Estimates, from a fitted model

For each compound: ML-estimated band gap [eV]; ML-estimated mean atomic volume [Å³]
CdCs₂Se₂ | 3.1, 38
FK₁.₅Na₁.₅S | 4.2, 21
Ag₃SbSe₃ (R3c) | 1.6, 24
Cd₃FeS₄Br | 1.8, 24
AsP₃O₉ | 5.7, 12.8
FeGaTeO6 | 2.6, 10.6
Ag2ZrF2(SO3)2 | 3.5, 14.2
TlAgS₂ | 1.3, 25